Estimates for ideal, clean interfaces

crystal	functional	remark	work of separation [J/m²]
X1-La2SiO5 (010) on top of orthorhombic Ba5Sb4 (201)	surrogate r2SCAN+rVV10	-	1.15
Ni (111)/CaCO3 (10−14) (calcite structure) stack	surrogate r2SCAN+rVV10	this method failed a lab check: a work of adhesion's change between two substrates	0.87
rock-salt KI (100) on top of cubic SrO (100)	surrogate r2SCAN+rVV10	-	0.29
cubic ZnS (110) on top of rhombohedral Y6WO12 (01-12)	surrogate r2SCAN+rVV10	-	1.31
Pnma SnS(100) on Cmcm La3TaO7(110)	surrogate r2SCAN+rVV10	-	0.8
I4/mmm Ca4Bi2O(001) on P212121 Ag2SiO3(001)	surrogate r2SCAN+rVV10	-	1.76
tetragonal TeO2 (110) on top of rhombohedral YOF (0001)	surrogate r2SCAN+rVV10	-	0.47
P6/mmm CoSn(20-21) on P4/mmm FePd(001)	surrogate r2SCAN+rVV10	-	3.6
CsCl-type TbZn (100) on top of monoclinic SrSiO3 (100)	surrogate r2SCAN+rVV10	this method failed a lab check: work of separation	1.2
P6/mmm ZrB2(10-11) on Immm V3B4(001)	surrogate r2SCAN+rVV10	-	4.39
I4/mmm NbPd3(101) on Im-3m Fe(111)	surrogate r2SCAN+rVV10	-	5.27
tetragonal Sn (110) on top of tetragonal RbN3 (112)	surrogate r2SCAN+rVV10	this method failed a lab check: work of separation	0.25
Fe (110)/TaN-terminated TaN (10−11) (tungsten carbide structure) stack	surrogate r2SCAN+rVV10	this method has passed no lab check, and failed one on pairs that react	4.15
marcasite-type CuSe2 (101) on top of orthorhombic YCuS2 (100)	surrogate r2SCAN+rVV10	this method failed a lab check: work of separation	0.39
antifluorite Ir2P (110) on top of orthorhombic Ir2Si (100)	surrogate r2SCAN+rVV10	-	3.91
tetragonal Hf5Te4 (110) on top of tetragonal Ta2B (101)	surrogate r2SCAN+rVV10	-	2.55
cubic ZrN (100) on top of tetragonal AgAlS2 (103)	surrogate r2SCAN+rVV10	this method failed a lab check: work of separation	1.26
Fm-3m Cu(110) on Pm-3m ScPt3(100)	surrogate r2SCAN+rVV10	-	3.46
hexagonal Ti3Se4 (10-10) on top of orthorhombic Si2N2O (100)	surrogate r2SCAN+rVV10	this method failed a lab check: work of separation	1.79
rhombohedral Ni3S2 (01-12) on top of orthorhombic PtSi (011)	surrogate r2SCAN+rVV10	-	2.54
rhombohedral AgScO2 (0001) on top of palmierite-type Sr3V2O8 (0001)	surrogate r2SCAN+rVV10	-	1.36
P21/m TaS3(10-1) on P-3m1 TiTe2(0001)	surrogate r2SCAN+rVV10	-	0.23
orthorhombic Y4C5 (110) on top of monoclinic ZnSiO3 (110)	surrogate r2SCAN+rVV10	this method failed a lab check: work of separation	1.86
Pt (001)/ReB2 (10−10) (rhenium diboride structure) stack	surrogate r2SCAN+rVV10	this method has passed no lab check, and failed one on pairs that react	5.26